amorphous indium-tellurium-selenium (7 at.% In, 40 at.% Te and 53 at.% Se) / ML-DFT (r2SCAN) (remark: a learned potential made the glass) / static dielectric constant: 24.5
interface between AlFe and Al₂O₃, with 7 interfacial O atoms per nm² / ML-DFT (r2SCAN) (remark: a learned potential made the glass; this method failed a lab check) / effective work function: 4.06 eV
amorphous Ti31Ta29Ga27Si13 oxide / ML-r2SCAN with HSE06's shift (remark: a learned potential made the glass; this method failed a lab check) / estimated Tauc gap: 4.41 eV
GaSb/In0.5Al0.0625Ga0.4375As on InAs(001) / ML-HSE06 + spin-orbit coupling (remark: this method failed a lab check) / hole barrier from the first layer into the second: 0.47 eV
Os₃Ga₂Mn₅ [P4/mmm] / ML-hybrid DFT (HSE06) / estimated band gap: 0.00 eV
BaZnS2 [Cmcm], (010) surface / ML-r2SCAN+U / ionization potential: 5.50 eV
P-3m1 SnS2(0001) on Fd-3m Si(110), fit 2 / ML-r2SCAN+rVV10 with HSE06 band edges / valence offset (film less substrate): -0.87 eV
bilayer of ZrTe₂ / ML-r2SCAN+rVV10 (remark: this method failed a lab check) / work of separation: 0.323 J/m²
Ta₄AlRhO₁₂ [P2₁/c] / ML-hybrid DFT (HSE06) / electronic permittivity: 5.66
Co₂AlSi₂(011̄1) (P3̄m1) deposited on BeTe(100) (F4̄3m) / ML-r2SCAN+rVV10 with HSE06 band edges (remark: this method failed a lab check) / electron barrier: 1.80 eV
amorphous Hf₂₇.₄Al₉.₁O₅₃.₃N₁₀.₂ / ML-DFT (r2SCAN) (remark: a learned potential made the glass) / static dielectric constant: 18.4
La₆MgHf [I4/mmm] / ML-DFT (r2SCAN) / estimated band gap: 0.00 eV
Dion–Jacobson RbBiNb₂O₇ / ML-hybrid DFT (HSE06) / estimated band gap: 3.93 eV
Fe₂W₂O₅ [C2/m] / ML-r2SCAN+U / estimated band gap: 0.92 eV
1L HfS₂ on an In(001) electrode / ML-r2SCAN+rVV10 / unrelaxed work of separation: 0.45 J/m²
ZnTe(110) (F4̄3m)/GeSb₂Te₄(0001) (R3̄m) heterostructure / ML-r2SCAN+rVV10 with HSE06 band edges / valence offset (film less substrate): -0.60 eV